| Crystal | Symmetry | Method | Result |
|---|---|---|---|
| La2Te3O8Se2 | Pnnm | ML-r²SCAN | electronic permittivity 4.97 |
| zinc(II) carbonate (ZnCO3) | R-3c | ML-r²SCAN | electronic permittivity by r2SCAN 3.25 |
| NaFe(HPO4)F2 | C2221 | ML-r2SCAN+U and HSE06 | electronic permittivity 2.70 |
| potassium metaniobate (KNbO3) | R-3m | ML-r²SCAN | electronic permittivity by r2SCAN 4.21 |
| Ag2MnCr2S6 | C2/m | ML-r2SCAN and r2SCAN+rVV10 | electronic permittivity 9.6 |
| BaCdSn2P4 | I-4 | ML-HSE | electronic permittivity 9.9 |
| mozartite CaMnSiO4(OH) | - | ML-r2SCAN+U and HSE06 | electronic permittivity 3.43 |
| Ca3SiO | Pm-3m | ML-HSE | electronic permittivity 13.6 |
| Pr2CdSiSe4 | Pmn21 | ML-r²SCAN | electronic permittivity 9.9 |
| Sc4Se3OCl4 | C2/m | ML-r²SCAN | electronic permittivity by r2SCAN 5.14 |
| Cs2KBiCl6 | P21/c | ML-HSE | electronic permittivity 2.79 |
| TlNb3O8 | P21/m | ML-HSE | electronic permittivity 4.36 |
| Tl2GeS4 | P-1 | ML-HSE06, on the structure from r2SCANh | electronic permittivity in HSE06 6.16 |
| BaCaAlTaO6 | F-43m | ML-r2SCAN+U and HSE06 | electronic permittivity 3.99 |
| Ruddlesden-Popper Ba2ZrS4 | - | ML-r2SCAN and r2SCAN+rVV10 | electronic permittivity 6.49 |
| AgFe(SeO3)2 | Pna21 | ML-r2SCAN+U and HSE06 | electronic permittivity 4.06 |